Estimated by a model fitted to DFT

According to ML-predicted HSE06, Bi on Si's site next to P on Si's site in 4H-SiC (space group P63mc) (remark: shallow levels aren't counted) has a trap depth Ec − Et (2+/0) of 1.19 eV.

According to ML-HSE06, W_i migration in orthorhombic Si2N2O (space group Cmc21) (charge state 0) has a migration barrier of 0.9 eV.

According to ML-predicted HSE06, Ga on B's site next to In on B's site in h-BN (space group P63/mmc) (remark: shallow levels aren't counted) has a trap level Et − Ev (−/2−) of 4.93 eV.

According to surrogate HSE06, Re on Ga's site next to interstitial N in zinc-blende GaSb (space group F-43m) (remark: shallow levels aren't counted) has a trap depth Ec − Et (0/−) of 0.27 eV.

At the ML-estimated r2SCAN level, Ru migration by the interstitial mechanism in ZnSe (space group F-43m) (zinc-blende, charge +4) shows a migration barrier of 1.38 eV.

According to ML-HSE06, a pair made of Cl at an interstitial site and a substitutional Mg impurity at the Ga site in wurtzite GaN has an E_bind for EF = Ev + Eg/2 (energy released on pairing) of 1.13 eV.

At the ML-predicted HSE06 level, a pair made of a substitutional Ta impurity at the Si site and a substitutional B impurity at the Si site in beta-Si3N4 (space group P63/m) (remark: shallow levels aren't counted) shows a trap level Et − Ev (0/−) of 4.32 eV.

According to ML-predicted HSE06, Pd_i migration in fluorite-type CaF2 (space group Fm-3m) (charge state 0) has a migration barrier of 1.05 eV.

At the ML-HSE06 level, a pair made of Cr at an interstitial site and Be at an interstitial site in c-Si shows an E_bind for neutral pair from neutral constituents (energy released on pairing) of 0.85 eV.

According to surrogate HSE06, a pair made of a substitutional O impurity at the N site and a substitutional Mn impurity at the Al site in wurtzite AlN (remark: shallow levels aren't counted) has a trap depth Ec − Et (0/−) of 0.17 eV.

According to surrogate HSE06, a pair made of Fe at an interstitial site and C at an interstitial site in cubic Y2O3 (remark: shallow levels aren't counted) has a trap level Et − Ev (3+/2+) of 1.99 eV.

According to surrogate HSE06, Be on Mg's site next to Lu on Mg's site in MgO (space group Fm-3m) has an E_bind for neutral pair from neutral constituents (energy released on pairing) of 1 eV.

At the ML-estimated r2SCAN level, Na migration by the vacancy mechanism in Cu (space group Fm-3m) (fcc, on Cu's site, paired with a vacancy of Cu) shows a migration barrier of 1.1 eV.

At the ML-estimated HSE06 level, P on Mo's site next to Sn on Mo's site in 2H-MoS2 (space group P63/mmc) shows an E_bind for (P_Mo-Sn_Mo)^- from P_Mo^0 + Sn_Mo^- (energy released on pairing) of 0.48 eV.

According to ML-HSE06, a pair made of a substitutional In impurity at the Zr site and a substitutional C impurity at the Hf site in HfZrO4 (space group Pc) (modeled as an ordered alloy) has an E_bind for (C_Hf-In_Zr)^3- from C_Hf^2- + In_Zr^- (energy released on pairing) of 0.09 eV.

According to surrogate HSE06, a pair made of Fe at an interstitial site and a substitutional C impurity at the Al site in α-Al2O3 (space group R-3c) (remark: shallow levels aren't counted) has a trap level Et − Ev (3+/2+) of 2.89 eV.